* orthorhombic B10Hf7Rh2 in Cmmm: ML-r2SCAN formation energy per atom -0.97 eV per atom